* YPd14Bi (P4/mmm), (111) surface: ML-r²SCAN work function φ 4.47 eV
* Sr6Zn2Ga3Ag (P-31m): ML-r²SCAN ωp 2.85 eV